Rough figures, taken from calculations and perturbed at random

Task: estimate the approximate HSE06 result for Be occupying one Si site paired with an extra O atom between lattice sites at nearest-neighbour distance in 4H-SiC (remark: Be_Si–O_i can rearrange into a lower defect).
Answer: depth of the 0/-1 level below the CBM 1.86 eV

Q: What does approximate HSE06 give for a nearest-neighbor pair of zirconium in place of one hafnium atom and niobium on the hafnium site in monoclinic HfO2?
A: The ε(0/-1) measured down from the conduction band edge is 1.38 eV.

Task: estimate the approximate HSE06 result for a nearest-neighbor pair of interstitial hydrogen and rhenium replacing a molybdenum atom in bulk 2H-MoS2.
Answer: distance of the +2/0 level below the conduction band 1.2 eV

Q: What does approximate HSE06 give for F substituting for O adjacent to one La atom in place of a host Zr atom in zircon (ZrSiO4)?
A: The transition level below conduction band (+1/0) is 6.05 eV.

Task: estimate the approximate HSE06 result for the first-neighbour pair formed by the B-on-Ge substitution and the F interstitial in zinc-blende SiGe in F-43m (an ordered alloy) (remark: B_Ge–F_i(0) can rearrange into a lower defect; B_Ge–F_i can rearrange into a lower defect).
Answer: distance of the 0/-2 level below the conduction band 0.42 eV

Task: estimate the approximate HSE06 result for the first-neighbour pair formed by a vacancy on the In sublattice and Zn occupying one In site in bixbyite In2O3 (remark: Zn_In–v_In(-4) may not be converged).
Answer: -1/-4 level below the conduction band minimum -0.26 eV

Task: estimate the approximate HSE06 result for an O interstitial beside Ti replacing a Zr atom in monoclinic ZrO2.
Answer: depth of the +2/+1 level below the CBM 4.26 eV

Q: What does approximate HSE06 give for substitutional copper on the gallium sublattice next to magnesium substituting for gallium in cubic GaAs?
A: The -2/-3 level below the conduction band minimum is 0.36 eV.